Machine-learning estimates, not calculations

surrogate HSE06 predicts that a Ga atom occupying a Si site paired with P substituting for Si in sinoite (Si2N2O) has a binding energy (positive if they attract) (Ga_Si(-1) + P_Si(+1) → Ga_Si–P_Si(0)) of 1.02 eV.
surrogate hybrid DFT (HSE06) gives the complex formed by Sb on the Si site and vanadium in an interstitial position in 3C-SiC (remark: shallow levels aren't counted) a donor ionization energy (+/0) of 0.2 eV.
estimated HSE06 predicts that As on O's site next to a vacancy of O in alpha-quartz SiO2 (P3221) (remark: shallow levels aren't counted) has a location of ε(+2/+1) above the valence band edge of 1.35 eV.
ML-HSE06 predicts that the nearest-neighbour pair of Fe substituting for Ga and the Hf-on-Ga substitution in β-Ga2O3 has a binding energy for E_F pinned at the conduction band's bottom of 0.61 eV.
ML-estimated HSE06 predicts that N atom at an interstitial site carrying total charge -1 in Hf0.5Zr0.5O2 in hafnia's polar orthorhombic form, with Hf and Zr in alternate (001) planes has a hopping barrier for long-range diffusion of 1.04 eV.
estimated HSE06 predicts that the Re_Al-N_i pair in wurtzite AlN (P63mc) (remark: shallow levels aren't counted) has a ε(+1/0) measured down from the conduction band edge of 2.85 eV.
estimated HSE06 gives an extra N atom between lattice sites and a single Y atom replacing La side by side in A-La2O3 a binding energy (positive if they attract) (Y_La(0) + N_i(+1) → Y_La–N_i(+1)) of 0.29 eV.
surrogate r2SCAN gives Ag migration by the interstitial mechanism in ZrO2 (P42/nmc) (tetragonal, charge +1) a diffusion barrier of 1.66 eV.
surrogate HSE06 predicts that B at a Si site next to substitutional Ga on the Si sublattice in β-Si3N4 (remark: shallow levels aren't counted) has a -1/-2 level relative to the VBM of 1.65 eV.
ML-estimated DFT-HSE06 gives interstitial vanadium diffusion in MoS<sub>2</sub> (P6<sub>3</sub>/mmc, #194) (bulk 2H, 3+ charge state) a migration barrier of 1.24 eV.
ML-estimated HSE06 gives Ta on Hf's site next to interstitial vanadium (V, which isn't a vacancy) in HfO2 (Pca21) (remark: shallow levels aren't counted) a transition level below conduction band (+1/0) of 1.73 eV.
estimated HSE06 predicts that N substituting for O immediately neighbouring the Si_O substitutional defect in alpha-Al2O3 has a binding energy (positive if they attract) (N_O(-1) + Si_O(-2) → N_O–Si_O(-3)) of -0.27 eV.
ML-HSE06 predicts that the nearest-neighbour configuration of Sb substituting for Ge and Nb on the Ge sublattice in rutile GeO2 has a binding energy with the Fermi level at the valence band's top of -0.29 eV.
surrogate HSE06 predicts that the Al_In-Sn_Ga pair in CuAu-I ordered InGaAs2 (an ordered alloy) has a binding energy of the neutral pair of 0 eV.
surrogate r2SCAN gives W atom at an interstitial site carrying total charge +4 in ZnTe (zinc-blende) a migration barrier of 1.59 eV.
ML-estimated HSE06 gives Se on As's site next to Sn on Al's site in zinc-blende AlAs a neutral binding energy of 0.33 eV.